Estimates, from a fitted model

# ML-estimated fundamental band gap [electron volts]; ML-estimated highest phonon frequency [cm-1]; ML-estimated bulk modulus [GPa]; ML-estimated enthalpy of formation from the elements [eV/atom]; ML-estimated T_m [kelvin]
P0.85Sn3S0.15O4F3: 4.1 1054 17.8 -2.1 740
GdAs2: 0.57 240 75 -1.1 1600
K<sub>2</sub>Sn<sub>3</sub>HgS<sub>8</sub>: 2.3 370 23.1 -0.74 910
InSbSe4: 1.2 246 30.6 -0.35 870
Rb<sub>6</sub>I<sub>4</sub>S: 3.4 158 12.8 -1.5 920
CuHg<sub>4</sub>Se<sub>4</sub>Cl<sub>2</sub>: 1.3 270 37.2 -0.41 850
K<sub>2</sub>Zn(GeSe<sub>3</sub>)<sub>2</sub>: 2.2 319 20.3 -0.8 900
SrZnSF: 3.0 341 66 -2.5 1400
AlBa2Se5Sm (Cmc21): 2.5 361 43.5 -2.0 1500
Cs<sub>2</sub>ReF<sub>9</sub>: 3.1 709 13.1 -2.6 520
LiCrCu<sub>3</sub>S<sub>4</sub> (P-43m): 1.5 454 53 -0.68 1300
CuTeMo2O9 (P21): 2.2 991 52 -1.6 1000
Bi<sub>2</sub>Te<sub>2.16</sub>Se<sub>0.84</sub>: 0.24 147 38.2 -0.19 880
Lu<sub>0.7</sub>Gd<sub>0.3</sub>N: 1.4 479 185 -1.9 2800
In<sub>4</sub>BP<sub>5</sub>: 1.5 617 81 -0.25 1200
Ba<sub>3</sub>Dy<sub>2</sub>(TaS<sub>4</sub>)<sub>4</sub>: 1.5 432 53 -1.7 1500
LaTlGeTe<sub>4</sub>: 0.9 219 22.5 -0.77 1000
Na<sub>2</sub>GeAs<sub>2</sub>: 1.3 294 27.3 -0.38 890
KRbCuI<sub>3</sub>Cl: 1.6 219 13.2 -1.2 610
KYbO<sub>2</sub>: 4.5 506 90 -3.0 2100
CsYbHgSe<sub>3</sub>: 1.8 213 26.3 -1.3 1200
Y<sub>2</sub>VCuO<sub>6</sub>: 1.7 737 144 -2.9 1800
K<sub>0.5</sub>Rb<sub>0.5</sub>SnI<sub>3</sub>: 1.7 128 13.2 -1.0 610
Sc<sub>1.2</sub>Zn<sub>0.8</sub>O<sub>3</sub>: 4.7 668 176 -3.1 2200
Sr<sub>0.7</sub>Ba<sub>0.3</sub>TaO<sub>2</sub>N: 2.1 790 175 -2.6 2000
RbPbCO<sub>3</sub>F: 4.3 1370 37.1 -1.9 940
CdAsSe<sub>3</sub>: 1.8 284 34.7 -0.31 840
La0.57Yb0.43VO4 (I41/amd): 3.4 925 121 -3.2 2000
Zr<sub>0.11</sub>Ti<sub>0.89</sub>S<sub>3</sub>: 1.1 558 47.2 -1.3 1300
RbSm0.2Gd0.8GeSe4: 2.2 297 23.5 -1.3 1200
Al0.87Ga0.13As0.559Sb0.441: 1.6 378 66 -0.42 1400
Fe<sub>0.17</sub>Sb<sub>0.3</sub>Zr<sub>0.7</sub>Se<sub>2</sub>: 0.66 262 41.8 -1.1 1400